LaGaSi [P-1, No. 2] | ML-r²SCAN, quasi-harmonic to first order | average linear CTE at 300 K (r2SCAN): 11.4 ppm/K
BeRu7 [P-6m2], (0001) surface | ML-RPBE | E_ads(H) from RPBE: -0.50 eV
GeCoBr4 [P-42c, No. 112] | ML-r²SCAN+U+rVV10 | effective hole mass: 1.97 m₀
SbCu on amorphous ZrO2 | ML-r²SCAN (remark: a learned potential made the glass) | ideal work of separation with unrelaxed surfaces: 0.26 J/m^2